Calculated results with some random noise added

Formula & Space group & System & Theory & Remark & Result \\
\hline
zinc-blende CdTe & - & K(i) [+1] & approximate r2SCAN & - & migration barrier (in all three dimensions) 1.16 eV \\
AlN & P63mc & Ge interstitial [+4], wurtzite & approximate r2SCAN & In r2SCAN a form with the displaced host atom further from the guest, or the host further rearranged, lies up to 0.5 eV below the lowest compact form & energy barrier for diffusion (excluding formation) (within the (0 0 1) plane) 2.27 eV \\